Estimates for ideal, clean interfaces

| formula | method | remark | work of separation [J/m²] |
|---|---|---|---|
| LaOF (101) [P4/nmm] on Rb₂PtCl₆ (110) [Fm3̄m] | surrogate r2SCAN+rVV10 | - | 0.25 |
| Co₂AlSi₂ (0001) [P3̄m1] on Pt (100) [Fm3̄m] | surrogate r2SCAN+rVV10 | - | 4.64 |
| TaNi₂ (112) [I4/mmm] on ThIr₅ (0001) [P6/mmm] | surrogate r2SCAN+rVV10 | - | 6.22 |
| NbIr₃ (111) [Pm3̄m] on Ti₂GaN (0001) [P6₃/mmc] | surrogate r2SCAN+rVV10 | - | 5.83 |
| Ti₂GaN (0001) [P6₃/mmc] on CuAl (112̄) [C2/m] | surrogate r2SCAN+rVV10 | - | 4.06 |
| P63/mmc Na3As(0001) on Fmmm Rb2P3(111) | surrogate r2SCAN+rVV10 | - | 0.29 |
| Mo₃Si (110) [Pm3̄n] on CrO₂ (100) [P4₂/mnm] | surrogate r2SCAN+rVV10 | - | 3.13 |
| MoB (001) [I4₁/amd] on BaTiO₃ (100) [P4mm] | surrogate r2SCAN+rVV10 | this method failed a lab check: work of separation | 1.62 |